Output of a DFT surrogate for real and hypothetical materials

We ran an ML model of a dielectric-dependent hybrid with spin–orbit coupling on β-Al0.75In0.5Ga0.75O3/β-AlGaO3 on β-Ga2O3(−201) (remark: this method failed a lab check) and found that its hole barrier from the first layer into the second is 0.5 eV. We ran an ML model of a dielectric-dependent hybrid with spin–orbit coupling on the β-Ga1.5In0.5O3/β-Ga1.25Al0.75O3 heterojunction, strained to β-Ga2O3 (010) (remark: this method failed a lab check) and found that its hole barrier from the first layer into the second is 0.0 eV. When the BiScO3/SrTiO3 heterojunction, strained to Sr0.5Pb0.5SnO3 (001) is calculated with an ML model of a dielectric-dependent hybrid with spin–orbit coupling (remark: this method failed a lab check), the hole barrier from the first layer into the second is 0.3 eV. We ran an ML model of a dielectric-dependent hybrid with spin–orbit coupling on LaAl0.25Sc0.75O3/K0.5Na0.5TaO3 on SrSnO3(001) (remark: this method failed a lab check) and found that its hole barrier from the first layer into the second is 0.0 eV. We ran an ML model of a dielectric-dependent hybrid with spin–orbit coupling on the Ag0.5K0.5NbO3/SrSnO3 heterojunction, strained to PrScO3 (001) (remark: this method failed a lab check) and found that its hole barrier from the first layer into the second is 1.0 eV. When BiScO3/Sr0.5Ca0.5HfO3 on PbZrO3(001) is calculated with an ML model of a dielectric-dependent hybrid with spin–orbit coupling (remark: this method failed a lab check), the hole barrier from the first layer into the second is 1.1 eV. When the β-Al1.25In0.5Ga0.25O3/β-Al0.25In0.25Ga1.5O3 heterojunction, strained to β-Ga2O3 (001) is calculated with an ML model of a dielectric-dependent hybrid with spin–orbit coupling (remark: this method failed a lab check), the hole barrier from the first layer into the second is -0.1 eV. We ran an ML model of a dielectric-dependent hybrid with spin–orbit coupling on the PbTi0.25Hf0.75O3/Pb0.5Sr0.5SnO3 heterojunction, strained to PbSn0.5Ti0.5O3 (001) (remark: this method failed a lab check) and found that its hole barrier from the first layer into the second is 0.4 eV.